Estimates for ideal, clean interfaces

formula  functional  remark  work of separation [J/m²]
HfSiS (001) on a monoclinic alumina (100) substrate  ML-predicted r²SCAN+rVV10  this method failed a lab check: work of separation  0.37
NbRu (101) on a rubidium auride oxide (110) substrate  ML-predicted r²SCAN+rVV10  this method failed a lab check: work of separation  1.75
LuMg (100) on a cubic zinc sulfide (100) substrate  ML-predicted r²SCAN+rVV10  this method failed a lab check: work of separation  3.33
tantalum dioxide (100) on a PtIn2 (111) substrate  ML-predicted r²SCAN+rVV10  -  0.49
strontium (111)/sodium chloride (110)  ML-predicted r²SCAN+rVV10  this method failed a lab check: a work of adhesion's change between two substrates  0.45
P-31c Ti3O(0001) on Cmcm HfSi2(010)  ML-predicted r²SCAN+rVV10  -  5.16
hafnium diboride (0001) on an yttrium diboride (10-11) substrate  ML-predicted r²SCAN+rVV10  -  3.51
tantalum disulfide (0001) on a titanium trisulfide (001) substrate  ML-predicted r²SCAN+rVV10  this method failed a lab check: work of separation  0.33
PdCoO2 (01-12) on a Cu2CdSnTe4 (103) substrate  ML-predicted r²SCAN+rVV10  this method failed a lab check: work of separation  0.85
Fm-3m Ir(100) on P63/mcm Nb5N6(10-10)  ML-predicted r²SCAN+rVV10  -  5.04
CaAg (001) on a silver aluminum sulfide (101) substrate  ML-predicted r²SCAN+rVV10  this method failed a lab check: work of separation  1.62
tungsten disilicide (110) on a RbLuO2 (0001) substrate  ML-predicted r²SCAN+rVV10  this method failed a lab check: work of separation  0.57